# Neural-network predictions for known or invented materials (not simulated directly)

| Crystal | Symmetry | System | Functional | Remark | Result |
|---|---|---|---|---|---|
| Sn2SeAt2 | P-4m2 | - | ML-HSE06 | - | estimated VBM–CBM gap 0.87 eV |
| CaHf$_{0.5}$Ti$_{0.5}$O$_{3}$/NaTaO$_{3}$, strained to LSAT (001) | - | - | an ML model of a dielectric-dependent hybrid with spin–orbit coupling | this method failed a lab check | VBO (CaHf$_{0.5}$Ti$_{0.5}$O$_{3}$ − NaTaO$_{3}$) 0.23 eV |
| Dy$_{3}$NSe$_{3}$ | No. 62 | for T = 300 K | ML-r2SCAN | - | lattice thermal conductivity without isotope scattering 1.87 W/(m·K) |
| SrTiO$_{3}$/Ba$_{0.5}$Pb$_{0.5}$Hf$_{0.25}$Ge$_{0.75}$O$_{3}$, strained to NaNbO$_{3}$ (001) | - | - | an ML model of a dielectric-dependent hybrid with spin–orbit coupling | this method failed a lab check | CBO (Ba$_{0.5}$Pb$_{0.5}$Hf$_{0.25}$Ge$_{0.75}$O$_{3}$ − SrTiO$_{3}$) 0.23 eV |
| CuHg$_{2}$AlSe$_{4}$ | No. 82 | lithium at the mercury position | ML-HSE06 | further charges may be stable | E(0/−) - E$_{VBM}$ 0.04 eV |
| B1 LiF(100) on top of orthorhombic CaNb$_{2}$O$_{4}$(010) | - | - | ML-r²SCAN+rVV10 | this method failed a lab check | work of separation 0.67 J/m2 |
| NaGaOSe | No. 26 | - | ML-r2SCAN | - | high-frequency dielectric constant ε$_{∞}$ (r2SCAN) 3.96 |
| ReO$_{3}$ on α-Ga$_{2}$O$_{3}$(0001) | - | - | ML-r²SCAN with HSE06 band edges | this method failed a lab check | E$_{c}$ − E$_{F}$ at the interface 2.81 eV |